Surrogate-model predictions for known or invented materials

Within ML-r2SCAN with HSE06 band edges, Cl_S in Ba2Bi3S8Sc (Cc) (remark: further charges may be stable) is found to have a (0/1+) donor level above the valence band of 2.0 eV.
Within ML-HSE, Mg_Al in AlLa3O6 (R-3) (remark: further charges may be stable) is found to have a (0/1+) donor level above the valence band of 0.5 eV.
Within ML-HSE, O on As's site in MgAs2 (I4122) (remark: further charges may be stable) is found to have a (0/1+) donor level above the valence band of 0.5 eV.
Tl_Zn in O4SbTlZn2 (I-42m) was studied in ML-r2SCAN with HSE06 band edges (remark: further charges may be stable), where its (0/1+) donor level above the valence band equals 0.7 eV.
In on Cd's site in CdZnS2 (P-4m2) was studied in ML-DD-RSH-CAM (remark: further charges may be stable), where its (0/1+) donor level above the valence band equals 3.2 eV.
Sr_Hg in HgSe (P3_221) was studied in ML-r2SCAN+rVV10 with HSE06 band edges (remark: further charges may be stable), where its (0/1+) donor level above the valence band equals 0.1 eV.
Mg_Na in NaSbSe2 (Cc) was studied in ML-r2SCAN with HSE06 band edges (remark: further charges may be stable), where its (0/1+) donor level above the valence band equals 1.3 eV.
La_Ba in BaSnSr (Pnma) was studied in ML-DD-RSH-CAM (remark: further charges may be stable), where its (0/1+) donor level above the valence band equals 0.4 eV.
Mo_V in LuO4V (I4_1/a) was studied in ML-HSE (remark: further charges may be stable), where its (0/1+) donor level above the valence band equals 3.3 eV.
Ca_Ba in BaP10Si7 (P1) was studied in ML-r2SCAN with HSE06 band edges (remark: further charges may be stable), where its (0/1+) donor level above the valence band equals 0.2 eV.
F_O in MgMoO4 (C2/m) was studied in ML-r2SCAN with HSE06 band edges (remark: further charges may be stable), where its (0/1+) donor level above the valence band equals 3.5 eV.
Within ML-HSE, Ga_Si in O6Si2Ti (Pbca) (remark: further charges may be stable) is found to have a (0/1+) donor level above the valence band of 0.6 eV.
Interstitial H in InGaAs2 (I-42d) was studied in ML-HSE (remark: further charges may be stable), where its (0/1+) donor level above the valence band equals 0.8 eV.
Within ML-r2SCAN with HSE06 band edges, Cl on O's site in Li2ScIO6 (R3) (remark: further charges may be stable) is found to have a (0/1+) donor level above the valence band of 3.2 eV.
Y_i in NY (Cmcm) was studied in ML-HSE (remark: further charges may be stable), where its (0/1+) donor level above the valence band equals 1.0 eV.
W on Sb's site in CaSb2O6 (P-31m) was studied in ML-r2SCAN with HSE06 band edges (remark: further charges may be stable), where its (0/1+) donor level above the valence band equals 3.6 eV.
Y_Cd in Ca2CdCu4O6S7 (R3) was studied in ML-HSE (remark: further charges may be stable), where its (0/1+) donor level above the valence band equals 1.9 eV.
Ho_Zn in SZn (R3m) was studied in ML-r2SCAN with HSE06 band edges (remark: further charges may be stable; 4f levels left out), where its (0/1+) donor level above the valence band equals 3.4 eV.
Within ML-r2SCAN with HSE06 band edges, O_Br in Ag3Br3S3Te4 (P321) (remark: further charges may be stable) is found to have a (0/1+) donor level above the valence band of 0.3 eV.
Se_i in CuKSe4Y2 (P4/nmm) was studied in ML-HSE (remark: further charges may be stable), where its (0/1+) donor level above the valence band equals 0.1 eV.
A vanadium-on-Sc antisite defect in O15Sc3SeV3 (Pbcn) was studied in ML-r2SCAN with HSE06 band edges (remark: further charges may be stable), where its (0/1+) donor level above the valence band equals 2.4 eV.
Tb_Ca in CaKO9S2Ta2 (Cm) was studied in ML-r2SCAN with HSE06 band edges (remark: further charges may be stable; 4f levels left out), where its (0/1+) donor level above the valence band equals 1.8 eV.
Sb_Te in Mg3O6Te (R-3) was studied in ML-DD-RSH-CAM (remark: further charges may be stable), where its (0/1+) donor level above the valence band equals 1.5 eV.
Within ML-HSE, V_P in CaMg2P2 (P-3m1) (remark: further charges may be stable) is found to have a (0/1+) donor level above the valence band of 2.1 eV.
La_Sr in O9Sr3W2 (C2/c) was studied in ML-r2SCAN with HSE06 band edges (remark: further charges may be stable), where its (0/1+) donor level above the valence band equals 3.8 eV.
H_i in N3WY (P2_1/m) was studied in ML-HSE (remark: further charges may be stable), where its (0/1+) donor level above the valence band equals 2.3 eV.
Within ML-HSE, C vacancy in Be15SiB2C6 (Pmmn) (remark: further charges may be stable) is found to have a (0/1+) donor level above the valence band of 0.7 eV.
Si_Mg in wurtzite-stannite Cu2MgSe4Si was studied in ML-r2SCAN with HSE06 band edges (remark: further charges may be stable), where its (0/1+) donor level above the valence band equals 0.7 eV.
Within ML-r2SCAN with HSE06 band edges, Mg_Hg in HgMg2Se3 (Fdd2) (remark: further charges may be stable) is found to have a (0/1+) donor level above the valence band of 0.0 eV.
V_Se in Sc2Se3 (C2/m) was studied in ML-DD-RSH-CAM (remark: further charges may be stable), where its (0/1+) donor level above the valence band equals 1.6 eV.
Cl on O's site in Sr3Sc2O6 (I4/mmm) was studied in ML-HSE (remark: further charges may be stable), where its (0/1+) donor level above the valence band equals 3.3 eV.
Nb_Zr in MgO3Zr (R3c) was studied in ML-DD-RSH-CAM (remark: further charges may be stable), where its (0/1+) donor level above the valence band equals 5.2 eV.